ML estimates for known or invented materials (not calculations):

[ML-RPBE] Er3Tl3Bi2Ru8 in #1, (1-10) surface: RPBE-calculated nitrogen adsorption energy ΔE_N* = -0.52 eV
[an ML model of the study of adsorption in HSE06 (starting from r2SCAN's structures)] Ti7In4 in #166, (02-21) surface: H adsorption energy (HSE06) = -1.33 eV
[ML-r²SCAN] TaNi2Pd in I4/mmm, (116) surface: ΔE_ads(OH) at the r²SCAN level = -1.52 eV
[an ML model of the study of adsorption in HSE06+D4 (starting from r2SCAN's structures)] Sc15Hf11N27 in #156, (01-11) surface: HSE06+D4 adsorption energy of hydrogen = -0.72 eV
[ML-RPBE] ScZr3N4 in Cmmm, (021) surface: RPBE-calculated hydrogen adsorption energy ΔE_H* = -0.06 eV
[ML-r²SCAN] U3Ti3Si6B4 in #121, (103) surface: ΔE_ads(CO) at the r²SCAN level = -2.10 eV
[an ML model of the study of adsorption in HSE06+D4 (starting from r2SCAN+rVV10's structures)] Ba5MgAu2 in #140, (211) surface: CO adsorption energy (HSE06+D4) = -1.45 eV
[ML-RPBE] PtO2 in #136, (210) surface: DFT-RPBE CO adsorption energy = -1.56 eV
[an ML model of the study of adsorption in HSE06 (starting from r2SCAN's structures)] DyPd4As3 in #123, (102) surface: S adsorption energy (HSE06) = -0.93 eV
[an ML model of the study of adsorption in HSE06+D4 (starting from r2SCAN's structures)] Hf2IrCu in #225, (110) surface: OH adsorption energy (HSE06+D4) = -2.29 eV
[an ML model of the study of adsorption in HSE06 (starting from r2SCAN's structures)] K5Fe2Cu5W3S20 in #2, (001) surface: H adsorption energy (HSE06) = -0.23 eV
[ML-RPBE] BiPd2Si2 in #194, (0001) surface: RPBE-calculated hydrogen adsorption energy ΔE_H* = -0.02 eV
[ML-BEEF-vdW, on RPBE's structures] Ba3Nb3P6N2 in #217, (111) surface: BEEF-vdW oxygen adsorption energy E_ads = -1.15 eV
[an ML model of the study of adsorption in HSE06+D4 (starting from r2SCAN's structures)] Mg8Zn3CdSe4S8 in #115, (113) surface: HSE06+D4 adsorption energy of hydrogen = 1.45 eV
[an ML model of the study of adsorption in HSE06 (starting from r2SCAN's structures)] Y7Mg8ScAg14Bi2 in #38, (102) surface: H adsorption energy (HSE06) = -0.82 eV
[an ML model of the study of adsorption in HSE06 (starting from r2SCAN's structures)] Ti2O5 in C2/c, (20-1) surface: S adsorption energy (HSE06) = 1.07 eV
[ML-r²SCAN] Mg2Cd2TeSe3 in #5, (111) surface: hydrogen adsorption energy calculated with the r²SCAN functional = 1.33 eV
[ML-RPBE] Ag2WTe4O12 in #15, (11-1) surface: RPBE-calculated hydrogen adsorption energy ΔE_H* = 0.47 eV
[ML-RPBE] MoY2Si2 in #139, (001) surface: RPBE-calculated carbon adsorption energy ΔE_C* = 2.05 eV
[ML-RPBE] La2TlCu2Sn4Pd9 in C2/c, (31-2) surface: RPBE-calculated oxygen adsorption energy ΔE_O* = -0.28 eV
[ML-RPBE] CaYGe3 in #11, (011) surface: DFT-RPBE OH adsorption energy = -1.24 eV
[an ML model of the study of adsorption in HSE06 (starting from r2SCAN's structures)] FeCuSb2 in #164, (01-11) surface: H adsorption energy (HSE06) = 0.13 eV
[ML-r²SCAN] ScIrH3 in #63, (001) surface: fluorine adsorption energy calculated with the r²SCAN functional = -1.76 eV
[ML-RPBE] V4Au2TlCN in R3m, (0001) surface: DFT-RPBE OH adsorption energy = 1.13 eV